Every entry in this file is a machine-learned estimate of what the listed functional would return, not a calculated or measured result. Some random noise has been added.

Our surrogate DFT-r2SCAN estimate of the segregation energy (energy change on moving the dopant from inside the semiconductor to its most stable interface site) for Se on the Si sublattice located at the Si (001)/Ta₂Si (CuAl2 type) boundary (remark: an idealized interface) is -1.91 eV.
The segregation energy (dopant energy at the best interface site minus that inside the semiconductor) obtained with surrogate DFT-r2SCAN for an interstitial H atom at the plane of contact between a-Ga₂O₃ and Si₃Ge (001) (remark: an idealized interface; a learned potential made the glass) is about -1.4 eV.
The short answer is that the surrogate DFT-r2SCAN bulk-to-interface transfer energy (dopant energy at the best interface site minus that in the semiconductor) for Gd₃Si₅ on SiGe (110) with a single vanadium interstitial at the interface (remark: an idealized interface) is about -3.07 eV.
Checked the surrogate DFT-r2SCAN minimum segregation energy (interface minus semiconductor interior, at the most favourable site) for an interface between ZrGe₂ (C49) and Ge (111) containing the Te_Ge substitutional defect (remark: an idealized interface) and got -2.8 eV.
The surrogate DFT-r2SCAN result for the solute segregation energy (energy with the dopant at its preferred interface site less that with it in the semiconductor) of Al at an interstitial site at the interface of Si (001) with an overlayer of NiSb (NiAs type) (remark: an idealized interface) is about -3.0 eV.
Density functional theory with surrogate DFT-r2SCAN puts the interface segregation energy for Se occupying one Si site at an interface site in the Hf/SiGe (001) stack (remark: an idealized interface) at -3.5 eV.
Property: minimum segregation energy (interface minus semiconductor interior, at the most favourable site); system: Al on a host lattice site placed at the Os-on-Ge (001) interface (remark: an idealized interface); surrogate DFT-r2SCAN value: -1.2 eV.
The value we adopt for the surrogate DFT-r2SCAN segregation energy (energy change on moving the dopant from inside the semiconductor to its most stable interface site) of a single B interstitial at the interface that Si (111) forms with Ru (remark: an idealized interface) is about -2.95 eV.
